SrZr$_{4}$(AsO$_{4}$)$_{6}$(11-20) (space group R-3) (from the bulk band edges) was studied in ML-r2SCAN, where its E$_{vac}$ − E$_{VBM}$ equals 8.22 eV.

Within ML-r2SCAN+rVV10 with HSE06 band edges, Fm-3m Au(111) on I4/mmm La2O2Te(101) (remark: this method failed a lab check) is found to have a φ$_{Bn}$ of 2.47 eV.

BaTaCr$_{3}$(10-10) (space group P6$_{3}$/mmc) was studied in ML-r2SCAN+rVV10, where its E$_{surf}$ equals 0.91 J m⁻².

Ca$_{15}$GeSe$_{6}$S$_{10}$ (space group Im-3m) was studied in ML-HSE06, where its estimated energy band gap equals 2.86 eV.

Within ML-r2SCAN+rVV10, NaPa$_{3}$O$_{8}$(0001) (space group P-3m1) is found to have an E$_{vac}$ − E$_{VBM}$ of 5.10 eV.

Within ML-r2SCAN, Zr$_{12}$Ti$_{6}$Ni$_{3}$Sb$_{4}$N$_{2}$ (space group I4/mmm) is found to have an estimated energy band gap of 0.00 eV.

LaZn5 on CdZnTe2(001) was studied in ML-r2SCAN with HSE06 band edges (remark: this method failed a lab check), where its φ$_{Bn}$ equals 0.31 eV.

a film of TiAlN$_{2}$(001) (P4/mmm) [rock salt (100)] on CdHgS$_{2}$(112) (P-4m2) [zincblende (110)] was studied in ML-r2SCAN+rVV10 (remark: this method failed a lab check), where its separation work equals 1.49 J m⁻².